Surrogate-model predictions

Q: What does ML-estimated r2SCAN+rVV10 give for the Li2O (110)–Ca (111) interface (remark: this method failed a lab check: a work of adhesion's change between two substrates)?
A: The work of interfacial separation per unit area is 0.9 J/m^2.

Q: What does ML-estimated r2SCAN+rVV10 give for the cubic NbN (100)/cubic La (111) interface?
A: The interface separation energy is 2.4 J/m^2.

Task: estimate the ML-estimated r2SCAN+rVV10 result for P21212 Pd7Se4(010) on Pnma LaLuO3(001) (remark: this method failed a lab check: work of separation).
Answer: interface separation energy 1.2 J/m^2

Q: What does ML-estimated r2SCAN+rVV10 give for the tetragonal CoGa3 (001)/trigonal Mg3Sb2 (10-11) interface (remark: this method failed a lab check: work of separation)?
A: The interface separation energy is 1.3 J/m^2.

Task: estimate the ML-estimated r2SCAN+rVV10 result for the tetragonal IrO2 (100)/hexagonal ThNi2 (0001) interface.
Answer: interface separation energy 5.3 J/m^2

Task: estimate the ML-estimated r2SCAN+rVV10 result for the tetragonal TiAl (101)/tetragonal Pd4Se (110) interface.
Answer: interface separation energy 4.6 J/m^2

Task: estimate the ML-estimated r2SCAN+rVV10 result for the cubic Ac (111)/monoclinic Cu6Sn5 (100) interface.
Answer: interface separation energy 2.1 J/m^2

Q: What does ML-estimated r2SCAN+rVV10 give for the monoclinic NdS2 (100)/cubic GeTe (100) interface?
A: The interface separation energy is 1 J/m^2.